Machine-learning estimates for real and hypothetical materials (not calculations).

Cu3Sn [P63/mmc] by ML-r2SCAN, quasi-harmonic to first order => mean linear thermal expansion coefficient at 300 K from r2SCAN 19.6 ppm/K
Sr2ScNbO6 [I4/m], (100) surface by ML-r2SCAN => ionization potential (IP) 6.01 eV
Sn4I7Br [P3m1] by ML-r2SCAN+rVV10 => hole effective mass 1.36 mₑ
K3Ni2O4 [Cmcm] by ML-HSE06 => electronic part of the relative permittivity (εel) 3.55
CoPO3 [C2/c], at 300 K by ML-r2SCAN+U => isotopically pure lattice thermal conductivity 4.2 W/(m K)
WZrTeO8 [P3m1] by ML-HSE06 => electronic part of the relative permittivity (εel) 3.53
Cl2B [Pnnm], at 300 K by ML-r2SCAN => isotopically pure lattice thermal conductivity 1.15 W/(m K)
interface of Si1−xGex (x = 0.625) with Si1−xGex (x = 0.65625), strained to Si0.25Ge0.75 (001) by ML-HSE06+SOC (remark: this method failed a lab check) => valence-band offset (Si0.375Ge0.625 minus Si0.34375Ge0.65625) -0.02 eV
amorphous SiO2/HfO2 with an oxide layer of 75% Sr and 25% Dy by ML-r2SCAN (remark: a learned potential made the glass; this method failed a lab check; the HfO2 is largely crystalline) => Vth change -1.004 V
Y2O3 (yttrium oxide) [Ia-3], scandium-on-yttrium substitution (ScY) by ML-HSE06 (remark: further charges may be stable) => charge-state transition level (−/0) referenced to the VBM 5.50 eV
amorphous Mg57Al26Si17 oxide by ML-r2SCAN (remark: a learned potential made the glass) => ΔEf -2.95 eV/atom
Ta7Hf9 [P-1] by ML-r2SCAN => K0 136 GPa
Sr3Pt on amorphous SiO2 by ML-r2SCAN (remark: a learned potential made the glass) => unrelaxed W_sep 2.36 J/m2
Al2Ba3Mg3 [P-62m], neutral vacancy on the magnesium sublattice (VMg), Mg-rich by ML-r2SCAN => defect formation enthalpy ΔHf 0.59 eV
Al6Sr5 [C2/m] by ML-r2SCAN => K0 31.8 GPa
Nb (niobium), dilute S solute by ML-r2SCAN => dissolution energy from the elemental solute -0.95 eV